ML-r²SCAN+U gives KFe₆CuP₃O₁₆ [P2₁/c] (remark: without LO-TO splitting) a highest phonon wavenumber at q = 0 (without LO–TO splitting) of 1099 cm-1.